Neural-network predictions:

[ML-DFT-HSE06] BiBrO2Pb [I4mm, No. 107], substitutional Zr impurity at the Bi site (remark: further charges may be stable): ε(+1/0) − Ev = 2.59 eV
[ML-r2SCAN+rVV10 with HSE06 band edges] Cl6PtRb2 [Fm-3m, No. 225], substitutional Ba impurity at the Rb site (remark: further charges may be stable): ε(+1/0) − Ev = 2.20 eV
[ML-r2SCAN+rVV10 with HSE06 band edges] Rb2AgNbS4 [Fddd], Ba on Rb's site (remark: further charges may be stable): ε(+1/0) − Ev = 2.40 eV
[ML-r2SCAN+rVV10 with HSE06 band edges] HgSe4Zn3 [Pmn21, No. 31], substitutional Fe impurity at the Zn site (remark: further charges may be stable): ε(+1/0) − Ev = 0.61 eV
[ML-r2SCAN with HSE06 band edges] Ga2S9Si2Sn2 [P1, No. 1], Si self-interstitial (remark: further charges may be stable): ε(+1/0) − Ev = 1.55 eV
[ML-DFT-HSE06] MgAl2Se4 [I-4], interstitial Al (remark: further charges may be stable): ε(+1/0) − Ev = 3.32 eV
[ML-DFT-HSE06] BiPdSe3Zn [P212121, No. 19], substitutional Mg impurity at the Zn site (remark: further charges may be stable): ε(+1/0) − Ev = 0.02 eV
[ML-r2SCAN with HSE06 band edges] GaO6Sc3 [R-3, No. 148], substitutional Y impurity at the Sc site (remark: further charges may be stable): ε(+1/0) − Ev = 0.55 eV